Rough figures, taken from calculations and perturbed at random

approximate HSE06 hybrid DFT run on 4H-SiC (P63mc), As on Si's site next to Si on C's site (remark: As_Si–Si_C(+1) can rearrange into a lower defect; As_Si–Si_C can rearrange into a lower defect) finished: pair binding energy (energy cost of separating the pair) for EF = Ev + Eg/2 = 0.4 eV